Surrogate-model predictions

ML-predicted HSE06 gives Si on O's site next to W on Hf's site in monoclinic HfO2 in P21/c an E_bind for Si_O (q = -2) + W_Hf (q = +1) ⇌ (Si_O-W_Hf) (q = -1) (> 0 is attractive) of 2.21 eV.

ML-HSE06 predicts that Pd on Si's site next to Pd on Si's site in diamond cubic Si in Fd-3m has an E_bind for Fermi level at the valence band maximum (> 0 is attractive) of 0.79 eV.

ML-predicted HSE06 predicts that a complex of the C interstitial and a substitutional Li impurity at the Hf site in ordered Hf0.5Zr0.5O2 in Pc, No. 7 (an ordered alloy) has an E_bind for Li_Hf (q = -3) + C_i (q = 0) ⇌ (Li_Hf-C_i) (q = -3) (> 0 is attractive) of 1.02 eV.

estimated HSE06 gives a complex of a substitutional Sc impurity at the Ge site and a substitutional P impurity at the Ge site in α-quartz GeO2 an E_bind for neutral defects (> 0 is attractive) of 5.1 eV.